Estimated by a model fitted to DFT

Within ML-estimated r2SCAN+rVV10, I4/mmm In(001) on Immm K2PtS2(011) (remark: this method failed a lab check: work of separation) is found to have a work of separation of 0.46 J/m².